Estimates, from a fitted model

Columns: ML-estimated thermal conductivity κ [W m⁻¹ K⁻¹]; ML-estimated energy of formation [eV per atom]; ML-estimated Debye characteristic temperature [K]
TaIn [R3m] = 20.1 0.01 246
AlNaS2 = 3.18 -1.47 315
SrYbH₃O₄ = 2.68 -2.36 386
K6Na3EuSb4 = 0.88 -0.65 176
Ho₂Er₂Lu₂Si₆O₂₁ = 3.91 -3.55 479
orthorhombic SmMo₀.₀₁Cr₀.₉₉O₃ [Pnma] = 4.28 -3.18 529
Zn₃Hf₂S₇ = 1.55 -1.36 268
CeNiCrO = 4.22 -1.46 302
In₀.₈₁Ga₀.₁₉P = 14.5 -0.38 322
FeGaSeO₆ = 6.3 -1.42 440
HfCuAl = 19.7 -0.43 328
CeSSbSe₂ = 0.61 -1.29 213
cubic Mg₂Al₀.₀₂₅Si₀.₄₉Sn₀.₄₇₅Bi₀.₀₁ [Fm-3m] = 3.35 -0.24 426
Nb₄GeS₄ = 3.41 -1.05 354
Si₃N₃.₆₈Al₀.₀₃O₀.₂₂ = 33.3 -1.34 933
KRb4Ag8BiS8 = 0.292 -0.62 176
HIn₅O₈ = 7.0 -1.81 402
Y0.01Zr0.99O1.926 = 6.7 -3.82 585
CuNbSe₂ = 2.45 -0.74 232
KGaNiSeS2 = 1.52 -0.93 228
SmTe₃ = 23.1 -1.04 176
SiBeP₂ = 65 -0.50 657
LiNd₂TeO₆ = 2.05 -2.77 414
K0.97Cs0.03Br = 2.88 -2.04 166
Mg₂Ge₀.₈₉Si₀.₁₁ = 4.19 -0.35 489
PrCoSb₂ = 11.1 -0.73 272
BaZn3FeGeO7 = 1.97 -2.03 357
Rb₁.₉₆Cs₀.₀₄TaAgS₄ = 0.75 -1.14 148
Ba₂Cu₃F₁₀ = 1.55 -2.83 311
Si₅Ni₆ = 19.5 -0.48 487
Ni₂Sn = 29.7 -0.23 309
Lu₃Fe₅Te₁₂ = 1.57 -0.63 178